Within ML-r2SCAN+rVV10 with HSE06 band edges, TeO2(100) (P41212) on an InSb(110) (F-43m) substrate is found to have a valence band step from InSb to TeO2 of -2.39 eV.
hexagonal HfTaCN (P63mc) was studied in ML-r²SCAN, where its predicted bandgap energy equals 0.00 eV.
the Ga0.375Al0.625As/Al0.8125In0.1875As heterojunction grown on In0.375Ga0.625As(001) was studied in ML-HSE06+SOC (remark: this method failed a lab check), where its conduction band step from Al0.625Ga0.375As to In0.1875Al0.8125As equals -0.01 eV.
amorphous Hf86P14 oxide was studied in ML-r2SCAN with HSE06's shift (remark: a learned potential made the glass; this method failed a lab check), where its predicted Tauc-plot optical bandgap equals 5.62 eV.
Within ML-r²SCAN, the (611) surface of Ti6N (Pmma) is found to have a surface energy γ of 2.28 J/m2.
Within an ML model of a learned potential, a-Si17.2Ta17.2O41.3N24.2 is found to have a specific mass of 5.32 g/cc.
Within an ML model of a learned potential, a-(Ga0.59Y0.41)2O3 is found to have a specific mass of 4.66 g/cc.
Within ML-r²SCAN, a single phosphorus impurity atom in hexagonal Ti (P63/mmc) is found to have a solution enthalpy referenced to the pure solute element of -1.82 eV.
the PbTiO3/CaSn0.75Hf0.25O3 heterojunction grown on PbSnO3(001) was studied in an ML model of a dielectric-dependent hybrid+SOC (remark: this method failed a lab check), where its conduction band step from PbTiO3 to CaHf0.25Sn0.75O3 equals 1.27 eV.
β-AlIn0.25Ga0.75O3/β-Al0.25In0.5Ga1.25O3 on β-Al1.25Ga0.75O3(001) was studied in an ML model of a dielectric-dependent hybrid+SOC (remark: this method failed a lab check), where its conduction band step from β-AlIn0.25Ga0.75O3 to β-Al0.25In0.5Ga1.25O3 equals -0.83 eV.
Within ML-r2SCAN+rVV10 with HSE06 band edges, the Pb(111)–arsenene monolayer interface (remark: this method failed a lab check) is found to have an n-type barrier height of 0.59 eV.
Within ML-r2SCAN+rVV10 with HSE06 band edges, N substituting for Te (N(Te)) in monoclinic Cs2Al2Te3Se (C2) (remark: further charges may be stable) is found to have a charge-state transition level (0/1-) referenced to the VBM of 0.82 eV.
Within ML-r²SCAN, monoclinic PdSO4 (C2/c) is found to have a mean κ_lat at 300 K with no phonon–isotope scattering (r2SCAN phonon BTE) of 7.4 W/m·K.
trigonal Cs3NaZn2Cl8 (P-3m1) was studied in ML-r2SCAN+rVV10, where its m_e* equals 0.44 m₀.
orthorhombic Zn2CdTe3Se3S5 (Pbcm) (at 300 K) was studied in ML-r²SCAN, where its lattice thermal conductivity κ_pure of isotopically pure material equals 1.12 W/m·K.
the KTaO3/SrZrO3 heterojunction grown on PbSn0.5Ti0.5O3(001) was studied in an ML model of a dielectric-dependent hybrid+SOC (remark: this method failed a lab check), where its conduction band step from KTaO3 to SrZrO3 equals 1.86 eV.
the KNbO3/Ba0.5Ca0.5Sn0.25Ge0.75O3 heterojunction grown on AgTa0.25Nb0.75O3(001) was studied in an ML model of a dielectric-dependent hybrid+SOC (remark: this method failed a lab check), where its conduction band step from KNbO3 to Ba0.5Ca0.5Sn0.25Ge0.75O3 equals -0.26 eV.
Within ML-r2SCAN with HSE06 band edges, an interstitial Cu atom (Cu(i)) in monoclinic Ba3Ca2Ge2N6 (C2/c) (in the growth that favours it most) (remark: further charges may be stable) is found to have a ΔH_f (E_F = E_VBM + E_g/2) of 1.66 eV.
triclinic AgMg6AlSn8(BO3)16 (201) (P1) was studied in ML-GGA-PBEsol, where its E_vac − E_VBM equals 5.86 eV.
Within ML-r2SCAN+rVV10, a-Zr-Ta-La-Hf-O (cation ratio Zr:Ta:La:Hf = 41:23:20:16) (remark: a learned potential made the glass) is found to have a Young's modulus (Y) of 115 GPa.
Within ML-r²SCAN, rhombohedral LaYSc2O6 (R32) is found to have an enthalpy of formation of -3.79 eV atom⁻¹.
Within ML-r²SCAN, crystalline PdZr on amorphous HfO2 (remark: a learned potential made the glass; this method failed a lab check) is found to have an effective metal work function of 3.67 eV.
triclinic Rb12Hf3Mg3V2S20 (P-1) was studied in ML-HSE, where its predicted bandgap energy equals 1.64 eV.
Within ML-r2SCAN+rVV10, amorphous Ge36Sb24Te40 (remark: a learned potential made the glass) is found to have an energy of formation of 0.09 eV atom⁻¹.